Au₃AsO₇ in P1̄, triclinic was studied in ML-r2SCAN, where its hole mass equals 3.4 m_e.
Within ML-HSE06 with spin-orbit coupling where it matters, averaged at 300 K, over all directions, Mg3BeTe4 in P-43m (carriers: holes) is found to have a mean hole mass in HSE06 of 0.76 mₑ.
LiICl₂ in C2/m, monoclinic was studied in ML-r²SCAN+rVV10, where its hole mass equals 1.33 m_e.
Ca₆Ge₂Si in P4₁22, tetragonal was studied in ML-r2SCAN, where its hole mass equals 2.46 m_e.
AgGa₅Se₈ in Amm2, orthorhombic was studied in ML-r²SCAN+rVV10, where its hole mass equals 1.01 m_e.
Within ML-r2SCAN, Al₂MoO₆ in P4₂/mnm, tetragonal is found to have a hole mass of 1.63 m_e.
Within ML-r2SCAN, ZrGe₄O₁₀ in Pna2₁, orthorhombic is found to have a hole mass of 3.5 m_e.
Ba₂SrMgSi₂S₈ in P2₁/m, monoclinic was studied in ML-r²SCAN+rVV10, where its hole mass equals 1.45 m_e.
NiGaAtO₆ in P4₂nm, tetragonal was studied in ML-r²SCAN+U, where its hole mass equals 7.0 m_e.
CaLaMgNbO₆ in C2/c, monoclinic was studied in ML-r²SCAN+U, where its hole mass equals 3.3 m_e.
Within ML-r2SCAN, Na₂S₄O₆·2H₂O in C2, monoclinic is found to have a hole mass of 4.9 m_e.
Within ML-r²SCAN+rVV10, MgCdTe₂ in R3m, rhombohedral is found to have a hole mass of 0.75 m_e.